Estimated by a model fitted to DFT

Compound, Symmetry, Case, Theory, Remark, Result
SeZn, -, Fe_Zn-F_i pair, ML-HSE06, -, binding energy (positive if they attract) (Fermi level at mid-gap) 0.13 eV
rutile O2Ti, -, Cl_O-V_O pair, ML-HSE06, shallow levels aren't counted, transition level above valence band (+5/+3) 0.41 eV
SnO, P4/nmm, "vanadium migration by the interstitial mechanism, tetragonal, charge +2", ML-predicted r2SCAN, -, migration barrier 0.95 eV
GaP, -, Sr_Ga-V_P pair, ML-estimated HSE06, -, binding energy (positive if they attract) (between neutral defects) 2.86 eV
hexagonal La2O3, -, C_La-N_O pair, surrogate HSE06, -, binding energy (positive if they attract) (C_La(-5) + N_O(-1) → C_La–N_O(-6)) -0.25 eV
cubic Sc2O3, Ia-3, Ca on Sc's site next to N on O's site, ML-estimated HSE06, shallow levels aren't counted, transition level below conduction band (+1/0) 3.48 eV
Ge, -, N_Ge-Pt_Ge pair, surrogate HSE06, -, binding energy (positive if they attract) (Fermi level at mid-gap) 1.4 eV
monoclinic O2Zr, -, Ni_Zr-W_Zr pair, surrogate HSE06, -, binding energy (positive if they attract) (Ni_Zr(-3) + W_Zr(-1) → Ni_Zr–W_Zr(-4)) -0.1 eV